Estimated by a model fitted to DFT

According to ML-predicted r2SCAN, vacancy-assisted diffusion of substitutional titanium on carbon sites in silicon carbide (F$\bar{4}$3m, #216) (3C, q = -2) has a migration barrier of 4.8 eV.